Compound, Symmetry, Case, Functional, Remark, Charge-state transition level (1+/0) under the CBM [eV]
P2S6Zn, C2/c, sulfur-site fluorine (F_S), ML-r²SCAN with HSE06 band edges, further charges may be stable, 1.6
BaSe, Fm-3m, selenium interstitial (Se_i), ML-DD-RSH-CAM, further charges may be stable, 2.7
CdCu2GeSe4, I-42m, cadmium-site indium (In_Cd), ML-HSE06 hybrid DFT, further charges may be stable, 0.0
ordered InAs0.5P0.5, P-4m2, phosphorus-on-indium antisite defect (P_In), ML-DD-RSH-CAM, further charges may be stable, 0.0
ordered Ga0.2In0.8Sb, Imm2, antimony-on-gallium antisite defect (Sb_Ga), ML-DD-RSH-CAM, further charges may be stable, 0.0
As2Ca9Cl3F6P, P21/c, phosphorus-on-chlorine antisite defect (P_Cl), ML-DD-RSH-CAM, further charges may be stable, 2.5
CaSi2O5, Pnma, Al on Si's site, ML-r²SCAN with HSE06 band edges, further charges may be stable, 6.7
ordered Sr1.5Ca0.5Sn, Ibam, calcium-site holmium (Ho_Ca), ML-HSE06 hybrid DFT, further charges may be stable; 4f levels left out, 0.0